Q: What does ML-DFT (r2SCAN) give for Bi3Nb12Sb (Pmmm)?
A: The elastic constant (C11) is 295 GPa.

Q: What does ML-DFT (r2SCAN) give for Ca3SO6 (P21/c)?
A: The elastic constant (C11) is 225 GPa.